V5Cr2Mo5W12 intermetallic (P-1, No. 2) was studied in ML-r²SCAN, where its intrinsic resistivity at 300 K equals 7.1 micro-ohm cm.
The (11-21) surface plane of Re2SiO6 (P-31m, No. 162) (from the bulk band edges) was studied in ML-HSE06, where its VBM depth below vacuum equals 6.19 eV.
ordered Sc2Se0.5S2.5 (Cm, No. 8) (300 K) was studied in ML-r²SCAN, where its isotope-pure lattice thermal conductivity (LTC) equals 4.7 W/(m·K).
Within ML-r²SCAN, CaZn7Al5 (Imm2) is found to have a plasma frequency of 5.83 eV.